# Approximate values from a learned model for real and hypothetical materials (not calculations)

[ML-r2SCAN+rVV10 with HSE06 band edges] monolayer ZrSe3 on Ru(0001) (remark: this method failed a lab check): n-type barrier height = 0.18 eV
[ML-r2SCAN+rVV10 with HSE06 band edges] osmium (10-10)/1L-MoSi2N4 contact (remark: this method failed a lab check): n-type barrier height = 0.49 eV
[ML-r2SCAN+rVV10 with HSE06 band edges] nickel ditelluride/1L-Sb2Te3 contact (remark: this method failed a lab check): n-type barrier height = 0.04 eV
[ML-r2SCAN+rVV10 with HSE06 band edges] ruthenium dioxide (110)/1L-ZrS2 contact (remark: this method failed a lab check): n-type barrier height = 0.60 eV
[ML-r2SCAN+rVV10 with HSE06 band edges] PtTe/1L-HfSe2 contact (remark: this method failed a lab check): n-type barrier height = 0.26 eV
[ML-r2SCAN+rVV10 with HSE06 band edges] monolayer HfSe2 on Re(10-10) (remark: this method failed a lab check): n-type barrier height = 0.34 eV
[ML-r2SCAN+rVV10 with HSE06 band edges] indium (001)/1L-WSi2N4 contact (remark: this method failed a lab check): n-type barrier height = 0.88 eV
[ML-r2SCAN+rVV10 with HSE06 band edges] monolayer GeS on VSe2 (remark: this method failed a lab check): n-type barrier height = 1.90 eV
[ML-r2SCAN+rVV10 with HSE06 band edges] monolayer WSi2N4 on Pt(100) (remark: this method failed a lab check): n-type barrier height = 1.91 eV
[ML-r2SCAN+rVV10 with HSE06 band edges] antimony (0001)/1L-GeS contact (remark: this method failed a lab check): n-type barrier height = 1.16 eV
[ML-r2SCAN+rVV10 with HSE06 band edges] cadmium (10-10)/1L-ZrS3 contact (remark: this method failed a lab check): n-type barrier height = 0.05 eV
[ML-r2SCAN+rVV10 with HSE06 band edges] niobium carbide (100)/1L-TiS3 contact (remark: this method failed a lab check): n-type barrier height = 0.11 eV
[ML-r2SCAN+rVV10 with HSE06 band edges] yttrium (10-10)/1L-WSSe (S side down) contact (remark: this method failed a lab check): n-type barrier height = 0.76 eV
[ML-r2SCAN+rVV10 with HSE06 band edges] tungsten (110)/1L-MoS2 contact (remark: this method failed a lab check): n-type barrier height = 0.79 eV
[ML-r2SCAN+rVV10 with HSE06 band edges] tungsten (100)/1L-α-In2Se3 (tetrahedral indium down) contact (remark: this method failed a lab check): n-type barrier height = 0.40 eV
[ML-r2SCAN+rVV10 with HSE06 band edges] palladium (111)/1L-SnSe contact (remark: this method failed a lab check): n-type barrier height = 0.71 eV
[ML-r2SCAN+rVV10 with HSE06 band edges] monolayer GaSe on Cu3Au(111) (remark: this method failed a lab check): n-type barrier height = 0.77 eV
[ML-r2SCAN+rVV10 with HSE06 band edges] Td-MoTe2/1L-MoSSe (S side down) contact (remark: this method failed a lab check): n-type barrier height = 0.42 eV
[ML-r2SCAN+rVV10 with HSE06 band edges] monolayer α-In2Se3 (tetrahedral In down) on Ru(0001) (remark: this method failed a lab check): n-type barrier height = 0.15 eV
[ML-r2SCAN+rVV10 with HSE06 band edges] copper (110)/1L-ZrSe2 contact (remark: this method failed a lab check): n-type barrier height = 0.24 eV
[ML-r2SCAN+rVV10 with HSE06 band edges] titanium disulfide/1L-GaSe contact (remark: this method failed a lab check): n-type barrier height = 2.39 eV
[ML-r2SCAN+rVV10 with HSE06 band edges] ruthenium (0001)/1L-PtTe2 contact (remark: this method failed a lab check): n-type barrier height = 1.03 eV
[ML-r2SCAN+rVV10 with HSE06 band edges] monolayer BiOCl on Tl(0001) (remark: this method failed a lab check): n-type barrier height = -0.42 eV
[ML-r2SCAN+rVV10 with HSE06 band edges] silver (111)/1L-GaSe contact (remark: this method failed a lab check): n-type barrier height = 0.59 eV
[ML-r2SCAN+rVV10 with HSE06 band edges] gold (100)/1L-Bi2Se3 contact (remark: this method failed a lab check): n-type barrier height = -0.71 eV
[ML-r2SCAN+rVV10 with HSE06 band edges] niobium nitride (100)/1L-Bi2Te3 contact (remark: this method failed a lab check): n-type barrier height = -0.89 eV
[ML-r2SCAN+rVV10 with HSE06 band edges] AuIn2 (111)/1L-SnS contact (remark: this method failed a lab check): n-type barrier height = 0.83 eV
[ML-r2SCAN+rVV10 with HSE06 band edges] PdBi2/1L-HfS2 contact (remark: this method failed a lab check): n-type barrier height = 0.24 eV
[ML-r2SCAN+rVV10 with HSE06 band edges] lead (110)/1L-WSi2N4 contact (remark: this method failed a lab check): n-type barrier height = 0.63 eV
[ML-r2SCAN+rVV10 with HSE06 band edges] zirconium (0001)/1L-Bi2Se3 contact (remark: this method failed a lab check): n-type barrier height = -0.47 eV
[ML-r2SCAN+rVV10 with HSE06 band edges] vanadium nitride (100)/1L-BiOI contact (remark: this method failed a lab check): n-type barrier height = -0.51 eV
[ML-r2SCAN+rVV10 with HSE06 band edges] monolayer PtTe2 on PtTe (remark: this method failed a lab check): n-type barrier height = 0.79 eV